{"formula": "Ba16PO15", "sg": "Im-3m", "case": "(211) surface, from the bulk band edges", "xc": "ML-r²SCAN", "ionization potential (IP) [eV]": 1.9}
{"formula": "MgBe2Cd4Te3O4", "sg": "C2/c", "case": "(10-1) surface, from the bulk band edges", "xc": "ML-r2SCAN+rVV10", "ionization potential (IP) [eV]": 5.2}
{"formula": "orthorhombic CdCaBaP₂", "sg": "Cmc2₁, no. 36", "case": "(131) slab, from the bulk band edges", "xc": "ML-HSE", "ionization potential (IP) [eV]": 3.6}
{"formula": "triclinic MnSrP₂O₇", "sg": "P1̄, no. 2", "case": "(001) slab, from the bulk band edges", "xc": "ML-r2SCAN+U", "ionization potential (IP) [eV]": 6.2}
{"formula": "orthorhombic AlBiS₃", "sg": "Pbca, no. 61", "case": "(001) slab, from the bulk band edges", "xc": "ML-HSE", "ionization potential (IP) [eV]": 6.7}
{"formula": "NaAg2YBr6", "sg": "P-4m2", "case": "(114) surface, from the bulk band edges", "xc": "ML-HSE", "ionization potential (IP) [eV]": 7.2}
{"formula": "rhombohedral GaZnLiSi₃AsSe", "sg": "R3̄m, no. 166", "case": "(101̄4) slab, from the bulk band edges", "xc": "ML-HSE", "ionization potential (IP) [eV]": 4.8}
{"formula": "orthorhombic Bi₃LiO₄At₂", "sg": "Amm2, no. 38", "case": "(001) slab, from the bulk band edges", "xc": "ML-HSE", "ionization potential (IP) [eV]": 6.2}
{"formula": "orthorhombic PbH₂F₄", "sg": "Fddd, no. 70", "case": "(111) slab, from the bulk band edges", "xc": "ML-HSE", "ionization potential (IP) [eV]": 8.5}
{"formula": "monoclinic Ti₂MgCa₃O₈", "sg": "P2₁/c, no. 14", "case": "(001) slab, from the bulk band edges", "xc": "ML-r²SCAN", "ionization potential (IP) [eV]": 5.5}
{"formula": "RbMnCl3·2H2O", "sg": "P-1", "case": "(1-10) surface, from the bulk band edges", "xc": "ML-r2SCAN+U", "ionization potential (IP) [eV]": 6.1}
{"formula": "hexagonal SnNiLa₃Se₇", "sg": "P6₃, no. 173", "case": "(101̄0) slab, from the bulk band edges", "xc": "ML-r2SCAN+rVV10", "ionization potential (IP) [eV]": 5.0}